Predictions of a model fitted to DFT for materials that may not exist:

When tetragonal Ba1 Ni4 P3 (space group P4/mmm) is calculated with ML-DFT (r2SCAN), the interband ε2 (5 eV) is 6.8.
When rhombohedral Co1 Cu2 Mg2 Pd4 Pt2 V1 (space group R3m) is calculated with ML-DFT (r2SCAN), the interband ε2 (1 eV) is 50.
We ran ML-r²SCAN+rVV10 and r²SCAN on rhombohedral Al10 Be6 Hg9 O30 (space group R3̄c) and found that its total infrared intensity is 26917 km/mol.
We ran ML-DFT (r2SCAN) on monoclinic H2 I1 La1 O2 (space group P2₁/m) and found that its r2SCAN gap without the coupling is 3.5 eV.
When tetragonal Al1 Au6 Cr1 (space group P4/mmm) is calculated with ML-DFT (r2SCAN), the magnetisation is 0.12 T.
When TlYHgTe3 (space group Cmcm) is calculated with ML-r²SCAN shifted to the HSE06 gap, the refractive index at long wavelengths is 3.3.
When tetragonal Hf2 Zn1 Zr1 (space group P4mm) is calculated with ML-DFT (r2SCAN), the interband ε2 (1 eV) is 34.
When monoclinic As4 Mn1 S7 (space group C2/m) is calculated with ML-r²SCAN shifted to the HSE06 gap, the estimated onset above band gap is 0.17 eV.